At the ML-DFT-PBEsol level, a Ta2MnOs(210) slab (space group Fm-3m) shows a work function Φ of 4.2 eV.
According to ML-DFT-r2SCAN, a RhNi2Co3(10-10) slab (space group P-3m1) has a surface energy of 2.4 J/m2.
According to ML-r2SCAN+rVV10, amorphous Zn0.36Te0.32As0.24Se0.08 (remark: a learned potential made the glass) has a per-atom formation energy of -0.3 eV atom⁻¹.
At the ML-r2SCAN+U level, VCrH4Br2F2 (space group C2/c) shows a bulk modulus of 20 GPa.
At the ML-DFT-r2SCAN level, a Nb6MnSn(100) slab (space group Pm-3) shows a surface energy of 2.2 J/m2.
At the ML-DFT-r2SCAN level, Ra4Ta2O9 (space group P-3c1) (remark: without LO-TO splitting) shows a highest optical phonon frequency at Γ of 760 cm⁻¹.
At the ML-r2SCAN+rVV10 with HSE06 band edges level, TaMoN (001) deposited on LiF (100) (remark: this method failed a lab check) shows an n-type Schottky barrier height of 4.3 eV.
At the ML-DFT-r2SCAN level, AlFe15CoCu4Rh (space group P63/mmc) shows an estimated energy gap of 0.0 eV.
At the ML-r2SCAN+rVV10 level, RbAl3In2Au10 (space group Pm) shows a bulk modulus of 76 GPa.
According to ML-r2SCAN with HSE06 band edges, OsO2 on top of BeTe (001) (remark: this method failed a lab check) has an n-type Schottky barrier height of 2.3 eV.
According to ML-r2SCAN+rVV10 with HSE06 band edges, the 1L-HfSe2/Ni (111) interface (remark: this method failed a lab check) has an n-type Schottky barrier height of 0.2 eV.
According to ML-DFT-r2SCAN, Hf6GaC4 (space group Cmcm) has a ħω_p of 3.2 eV.
At the ML-DFT-r2SCAN level, C14H20N2O2S (space group P21) shows a G of 4.9 GPa.
At the ML-DFT-r2SCAN level, the (0001) surface of TaNb3N4 (space group P-6m2) shows a surface energy of 2.9 J/m2.
At the ML-DFT-r2SCAN level, the (111) surface of YFe2Si2 (space group Pbcm) shows a work function Φ of 3.9 eV.
At the ML-r2SCAN+rVV10 level, amorphous Nb49Ba32Ge19 oxide (remark: a learned potential made the glass) shows a mass density (ρ) of 4.8 g/cm^3.
According to ML-r2SCAN+rVV10, V(110) on Y2Si2O7(110) (thortveitite structure) (remark: this method failed a lab check) has a work of separation (WoS) of 1.7 J/m2.
At the ML-r2SCAN with HSE06 band edges level, Ag on P's site in AlSiP (space group P3m1) (remark: further charges may be stable) shows a (0/+) CTL above the VBM of 0.6 eV.
At the ML-DFT-r2SCAN level, Cs2Rb2ZnCdH8 (space group Pnma) shows an effective mass of holes of 2.1 mₑ.
According to ML-DFT-r2SCAN, OsRh on amorphous HfSiO4 with 2 O/nm² between them (remark: a learned potential made the glass) has an unrelaxed interfacial separation energy per unit area of 1.0 J/m2.
At the ML-DFT-HSE06 level, the Sb_{Sn} defect in BaCu2SnS4 (space group P3121) (remark: further charges may be stable) shows a (0/+) CTL above the VBM of 0.9 eV.
According to ML-RPBE, a Nb3Ge2(001) slab (space group I4/mmm) has an adsorption energy of atomic hydrogen at the GGA-RPBE level of -0.1 eV.
According to ML-DFT-HSE06, AgH2PO4 (space group Pna21) has an estimated energy gap of 4.3 eV.
According to ML-DFT-r2SCAN, a ZnB4N4(01-13) slab (space group P-3m1) has a surface energy of 1.3 J/m2.
At the ML-r2SCAN+rVV10 with HSE06 band edges level, MoP (10-10) deposited on BeTe (110) (remark: this method failed a lab check) shows an n-type Schottky barrier height of 1.4 eV.
At the ML-r2SCAN+U+rVV10 and HSE06 level, CuAl2Cl8 (space group P21/c) shows a low-frequency dielectric constant of 4.5.
According to ML-DFT-r2SCAN, SrRhN (space group P42/mmc) has a formation energy of -0.7 eV atom⁻¹.
At the ML-DFT-r2SCAN level, Li2SeO4 (space group I-42m) (remark: without LO-TO splitting) shows a highest optical phonon frequency at Γ of 868 cm⁻¹.
According to ML-DFT-r2SCAN, Li3Sr2ZnSi2O8 (space group P21212) has a formation energy of -2.7 eV atom⁻¹.
According to ML-HSE06 with spin–orbit coupling, a GaAsSb (Sb fraction 0.75)/Al0.5625Ga0.4375As0.125Sb0.875 heterostructure, strained to AlAs (110) (remark: this method failed a lab check) has a conduction-band edge of Al0.5625Ga0.4375As0.125Sb0.875 above that of GaAs0.25Sb0.75 of -0.1 eV.
At the ML-DD-RSH-CAM level, the H_{C} defect in C26H22CuN4O10 (space group P-1) (remark: further charges may be stable) shows a (0/+) CTL above the VBM of 1.6 eV.
According to ML-r2SCAN+rVV10, LaCu2 (0001) deposited on LaYO3 (001), coincidence cell 2 (remark: this method failed a lab check) has a work of interfacial separation of 1.5 J/m2.